BaF3 (C2/c), neutral fluorine vacancy, in the fluorine-rich limit by ML-r2SCAN+U -> defect formation enthalpy ΔHf 0.89 eV
Mg3VZn2 (Cmcm), neutral zinc vacancy, in the zinc-rich limit by ML-DFT (r2SCAN) -> defect formation enthalpy ΔHf 1.12 eV
ZnBeTe2 (C2), neutral tellurium vacancy, in the tellurium-rich limit by ML-DFT (r2SCAN) -> defect formation enthalpy ΔHf 3.43 eV
Sc2Si (I4/mcm), neutral scandium vacancy, in the scandium-rich limit by ML-DFT (r2SCAN) -> defect formation enthalpy ΔHf 2.52 eV
Rh3Bi (Pm-3m), neutral bismuth vacancy, in the bismuth-rich limit by ML-DFT (r2SCAN) -> defect formation enthalpy ΔHf 2.85 eV
Ag2Au7 (P-31m), neutral silver vacancy, in the silver-rich limit by ML-DFT (r2SCAN) -> defect formation enthalpy ΔHf 0.62 eV
Ba5O4 (I4/m), neutral oxygen vacancy, in the oxygen-rich limit by ML-r2SCAN+rVV10 -> defect formation enthalpy ΔHf 6.45 eV
SrZnPBr (P4/nmm), neutral Zn vacancy, Zn-rich by ML-DFT (r2SCAN) -> defect formation enthalpy ΔHf 1.48 eV